Estimated by a model fitted to DFT

Crystal	Method	Remark	Result
CuRhO2(01-12) (R-3m) with a Sc5Si3(10-10) (P63/mcm) overlayer	surrogate r2SCAN+rVV10	this method failed a lab check: work of separation	interface separation energy 3.55 J m-2
NdCd(100) (Pm-3m) with a Mg(0001) (P63/mmc) overlayer	surrogate r2SCAN+rVV10	-	interface separation energy 1.52 J m-2
Al2O3(01-12) (R-3c) with a CuS2(110) (Pa-3) overlayer	surrogate r2SCAN+rVV10	this method failed a lab check: work of separation	interface separation energy 0.56 J m-2
PbS(110) (Fm-3m) with a BaTiO3(210) (P4mm) overlayer	surrogate r2SCAN+rVV10	-	interface separation energy 0.86 J m-2
I-4 Zr3Te(100) on R-3m NaTmS2(10-14)	surrogate r2SCAN+rVV10	this method failed a lab check: work of separation	interface separation energy 1.38 J m-2
Re(0001) on YAlO3(001) (orthorhombic perovskite structure)	surrogate r2SCAN+rVV10	this method failed a lab check: a work of adhesion's change between two substrates	work of interfacial separation per unit area 1.74 J m-2
Ni(001)/Sn-terminated orthorhombic perovskite-structured SrSnO3(010)	surrogate r2SCAN+rVV10	this method failed a lab check: a work of adhesion's change between two substrates	work of interfacial separation per unit area 2.3 J m-2
ZrB12(111) (Fm-3m) with a Cr2AlC(0001) (P63/mmc) overlayer	surrogate r2SCAN+rVV10	-	interface separation energy 6.38 J m-2
HfPdSn(100) (F-43m) with a Ta(110) (Im-3m) overlayer	surrogate r2SCAN+rVV10	this method failed a lab check: work of separation	interface separation energy 3.08 J m-2
Li(110)/scheelite-structured PbWO4(101)	surrogate r2SCAN+rVV10	this method failed a lab check: a work of adhesion's change between two substrates	work of interfacial separation per unit area 1.25 J m-2
Gd2BiO2(101) (I4/mmm) with a Co2Si(001) (Pnma) overlayer	surrogate r2SCAN+rVV10	-	interface separation energy 1.76 J m-2
ZrPtGe(100) (Pnma) with a Pb(100) (Fm-3m) overlayer	surrogate r2SCAN+rVV10	-	interface separation energy 2.21 J m-2